README: all listed values are machine-learned estimates of what the stated method would give and should not be cited as calculations or measurements. Some random noise has been added.

For reference, the estimated hybrid DFT (HSE06) capture energy (drop in energy on adding one neutral interstitial to the neutral cluster) for an interstitial chlorine atom bound to a dopant-vacancy complex of composition Al4V in diamond cubic Si is 5.8 eV.
In this work, the pairing energy (neutral defects, > 0 is attractive) for a Co–Sc defect pair (Co_Si–Scᵢ) in zincblende SiGe (F4̄3m, No. 216, chemically ordered alloy) at the estimated hybrid DFT (HSE06) level is about 2.26 eV.
Turning to Cl on Ge's site next to Pd on Ge's site in diamond-cubic Ge (Fd-3m), the estimated hybrid DFT (HSE06) binding energy (positive if they attract) (between neutral defects) amounts to 1.8 eV.
When Na in an interstitial position next to vanadium in an interstitial position in α-germanium is treated with estimated hybrid DFT (HSE06), the binding energy of the complex (neutral pair from neutral constituents, isolated defects minus complex) is 1.22 eV.
The estimated hybrid DFT (HSE06) prediction for the pairing energy (energy released on pairing) for neutral defects of substitutional Sc on the Ge site adjacent to substitutional Mg on the Ge site in zinc blende SiGe (long-range-ordered alloy) is 0.9 eV.
What does estimated hybrid DFT (HSE06) give for the binding energy Eb for neutral defects (> 0 is attractive) of interstitial Nb next to interstitial Zn in zinc-blende SiGe (F-43m, an ordered alloy)? 1.12 eV.
For the binding energy (positive if they attract) (between neutral defects) for the Pt–Li complex (Pt<sub>Si</sub>–Li<sub>Si</sub>) in zincblende SiGe (ordered alloy), the estimated hybrid DFT (HSE06) value is 0.2 eV.
